Machine-learning estimates, not calculations

Pt (111) on top of orthorhombic perovskite-type NaTaO3 (010); ML-estimated r2SCAN+rVV10 (remark: this method failed a lab check: a work of adhesion's change between two substrates); interfacial cleavage energy 0.87 J m⁻²
SrMg (110)/ZnSe (100) interface; ML-estimated r2SCAN+rVV10 (remark: this method failed a lab check: work of separation); work of separation (WoS) 1.5 J m⁻²
RuAl(110) on BN(110) (zinc blende structure); ML-estimated r2SCAN+rVV10 (remark: this method failed its lab check); interfacial cleavage energy 2.37 J m⁻²
LaYO3 (001)/TiS3 (10-1) interface; ML-estimated r2SCAN+rVV10; work of separation (WoS) 0.68 J m⁻²